Calculated results with some random noise added

compound, symmetry, system, theory, remark, result
β-Ga2O3, #12, pair made of substitutional sulfur on the oxygen site and an oxygen vacancy, approximate HSE06 hybrid DFT, -, (4+/2+) transition level above the valence band 1.08 eV
A-La2O3, -, pair made of substitutional aluminum on the lanthanum site and substitutional nitrogen on the oxygen site, approximate HSE06 hybrid DFT, -, (4+/2+) transition level above the valence band 2.57 eV
α-quartz SiO2, #154, pair made of substitutional arsenic on the silicon site and an oxygen interstitial, approximate HSE06 hybrid DFT, -, (0/−) acceptor level above the valence band 2.8 eV
β-SiC, -, pair made of substitutional boron on the silicon site and a silicon vacancy, approximate HSE06 hybrid DFT, B_Si–v_Si(+1) can rearrange into a lower defect; B_Si–v_Si(0) can rearrange into a lower defect; B_Si–v_Si can rearrange into a lower defect; at or just beyond a band edge in HSE06, (+/0) donor level above the valence band -0.43 eV
HfZrO4, Pc, "Mg on Hf's site next to Ta on Hf's site, an ordered alloy", approximate HSE06 hybrid DFT, some electrons of Mg_Hf–Ta_Hf(-5) may be the host's own; Mg_Hf–Ta_Hf(-5) may not be converged, (2−/5−) transition level above the valence band 5.7 eV
monoclinic HfO2, P21/c, S on O's site next to S on O's site, approximate HSE06 hybrid DFT, S_O–S_O(+6) may not be converged; the host may rearrange around S_O–S_O(+6); a level of S_O–S_O may be missing, (6+/4+) transition level above the valence band 0.78 eV
hexagonal BN, -, pair made of substitutional carbon on the boron site and hydrogen in an interstitial position, approximate HSE06 hybrid DFT, -, (2+/0) transition level above the valence band 1.63 eV
InGaZnO4, #10, "pair made of substitutional aluminum on the zinc site and an indium vacancy, an ordered alloy", approximate HSE06 hybrid DFT, Al_Zn–v_In(+1) can rearrange into a lower defect; the host may rearrange around Al_Zn–v_In(+1); Al_Zn–v_In can rearrange into a lower defect, (+/−) transition level above the valence band 0.79 eV
α-Al2O3, R-3c, Zn on Al's site next to a vacancy of Al, approximate HSE06 hybrid DFT, Zn_Al–v_Al(+1) can rearrange into a lower defect; Zn_Al–v_Al(0) can rearrange into a lower defect; Zn_Al–v_Al can rearrange into a lower defect, (+/0) donor level above the valence band 0.41 eV
w-AlN, -, pair made of substitutional yttrium on the aluminum site and substitutional zinc on the aluminum site, approximate HSE06 hybrid DFT, -, (+/0) donor level above the valence band -0.13 eV
anatase TiO2, #141, pair made of substitutional aluminum on the titanium site and substitutional niobium on the titanium site, approximate HSE06 hybrid DFT, the host may rearrange around Al_Ti–Nb_Ti(+2), (2+/+) double donor level above the valence band 0.48 eV
cubic Sc2O3, Ia-3, F on O's site next to N on O's site, approximate HSE06 hybrid DFT, the host may rearrange around F_O–N_O(+5), (5+/3+) transition level above the valence band 0.38 eV
Si2N2O, Cmc21, vacancy of O next to a vacancy of O, approximate HSE06 hybrid DFT, -, (2+/0) transition level above the valence band 1.75 eV
α-Ge, -, pair made of substitutional silicon and a lattice vacancy, approximate HSE06 hybrid DFT, -, (0/−) acceptor level above the valence band 0.07 eV